# Values estimated by a neural network for real and hypothetical materials (not first-principles results)

When a dilute S solute in Sb in R-3m is calculated with ML-r²SCAN+rVV10, the solution energy relative to the elemental solute is 0.23 eV.

When the (001) surface plane of OsGdLa2O6 in C2/m, no. 12 is calculated with an ML model of the study of adsorption in HSE06+D4 (starting from r²SCAN's structures), the HSE06-D4 Ead of H is -0.66 eV.

When the a-SiO2/a-HfO2 heterostructure with a ternary oxide interlayer of 50 cation% Ce and 50 cation% P is calculated with ML-DFT (r2SCAN) (remark: a learned potential made the glass; this method failed a lab check; the HfO2 is largely crystalline), the threshold voltage shift ΔVth is -0.584 V.

We ran ML-DFT (r2SCAN) on Ba2AsRh3Au in Cmmm, no. 65 and found that its estimated E_gap is 0.00 eV.

We ran ML-r²SCAN+rVV10 on amorphous Ge53In32Ni15 oxide (remark: a learned potential made the glass) and found that its density ρ is 5.33 g/cm^3.

We ran ML-DFT (r2SCAN) on Sn2Sc11Sb3P in Imm2, no. 44 and found that its modulus of rigidity (G) is 45.9 GPa.

When SnAg2F8 in C2/m, no. 12 is calculated with ML-hybrid DFT (HSE06), the high-frequency dielectric constant ε∞ is 2.75.

We ran ML-r²SCAN+rVV10 on MoInTe2Br in Pca2_1, no. 29 and found that its estimated E_gap is 0.93 eV.

When an Al0.5Ga0.5As0.6875Sb0.3125/MgS0.625Se0.375 heterostructure, pseudomorphic on Hg0.3125Mg0.6875S(001) is calculated with ML-HSE06+SOC (remark: this method failed a lab check), the barrier height for electrons going from Al0.5Ga0.5As0.6875Sb0.3125 to MgS0.625Se0.375 is -0.05 eV.

When KTa0.5Nb0.5O3/K0.5Ag0.5Nb0.75Sb0.25O3 on SrTiO3(001) is calculated with an ML model of a dielectric-dependent hybrid+SOC (remark: this method failed a lab check), the barrier height for electrons going from KTa0.5Nb0.5O3 to K0.5Ag0.5Nb0.75Sb0.25O3 is -0.15 eV.

When Al(111) deposited on scheelite-type BaWO4(001) is calculated with ML-r²SCAN+rVV10 with HSE06 band edges, the Schottky barrier Φn is 1.36 eV.

We ran ML-DD-RSH-CAM on Cd_Se in Cd3Ca2Se5 in P2_12_12_1, no. 19 (remark: further charges may be stable) and found that its transition level ε(0/+) measured from the VBM is 2.20 eV.